Machine-learning estimates (not first-principles results)

## Ga2RhAuS4 (space group I-4, No. 82)
ML-r2SCAN meta-GGA results
elastic constant (C66): 33.1 GPa

## TcNb6Mn2Hf6C10 (space group Amm2, No. 38)
ML-r2SCAN meta-GGA results
interband ε2 (1.5 eV): 25.9

## GaZr2B2 (space group Cmmm, No. 65)
ML-r2SCAN meta-GGA results
lowest plasma frequency: 3.47 eV

## ZnSeSnO6 (space group P-31c, No. 163), at 300 kelvin
ML-r2SCAN+U results
frequency below which heat is carried (90%): 228 cm-1

## Mn7Ta14Te29Se (space group I4/mcm, No. 140)
ML-r2SCAN+rVV10 results
density: 8.33 g/cm³

## Zn2SeS (space group R3m), Li on Zn's site
ML-HSE06 hybrid DFT results
remark: further charges may be stable
transition level below conduction band (0/-1): 2.54 eV

## NaPaTiO5 (space group C2/c)
ML-r2SCAN shifted to the HSE06 gap results
efficiency of an ideal solar cell 0.5 μm thick by direct absorption: 0.0 %

## Ag2Sm3NaO6 (space group P63/mmc, No. 194), at 300 kelvin
ML-r2SCAN meta-GGA results
median free path (heat carriers): 54 nm

## BaTiSi3O9(11-20) on top of Ag2SiS3(001)
ML-r2SCAN+rVV10 results
shortest distance across: 2.08 Å

## GeO2 (germanium dioxide) (space group P3221, No. 154), F(O) defect, at the defect's most favorable μ limit
ML-r2SCAN with HSE06 band edges results
remark: further charges may be stable
formation energy with Fermi level at valence band top (charge 0): 1.71 eV

## Mg4VTa3N8 (space group Pm)
ML-r2SCAN meta-GGA results
states at the Fermi level: 0.123 per eV per atom

## PtRh5Ti6 (space group C2/m, No. 12)
ML-r2SCAN meta-GGA results
states at Fermi level: 0.62 per eV per atom

## LuHfSbO6 (space group P-31c)
ML-r2SCAN meta-GGA results
elastic constant (C11): 323 GPa

## TlCs2N (space group Amm2, No. 38)
ML-r2SCAN+rVV10 results
distance to the next valence band: 0.388 eV

## IrY3C4 (space group C2/m, No. 12)
ML-r2SCAN meta-GGA results
unscreened plasma energy of free electrons: 2.27 eV

## Ag3PtLa4 (space group Pm, No. 6)
ML-r2SCAN meta-GGA results
absorption of a small sphere in water (700 to 1350 nm): 5.64 μm²/μm³

## AgBa2Se (space group Pmmn, No. 59)
ML-r2SCAN+rVV10 results
colour CIELAB (L*): 51.9

## Y2S5 (space group Cc)
ML-r2SCAN+rVV10 results
Debye temperature of the mean phonon frequency: 412 K

## AgCe2Ge (space group P21/m, No. 11)
ML-r2SCAN meta-GGA results
mean sound speed: 2.13 km/s

## Sc2LaSrSe4 (space group P2/m, No. 10)
ML-r2SCAN+rVV10 results
interband ε2 (2 eV): 2.04

## Ag2CsH3 (space group Immm, No. 71)
ML-r2SCAN+rVV10 shifted to the HSE06 gap results
estimated onset above band gap: 0.355 eV

## Sr2GaGeAuS6 (space group P-1, No. 2)
ML-r2SCAN shifted to the HSE06 gap results
onset of direct absorption at 10 per μm: 3.70 eV

## AlZn2Ca2 (space group C2/m, No. 12)
ML-r2SCAN meta-GGA results
bulk over shear modulus: 1.76

## Li2O(111) on top of TaBO4(110)
ML-r2SCAN+rVV10 with HSE06 band edges results
conduction offset (film less substrate): 4.41 eV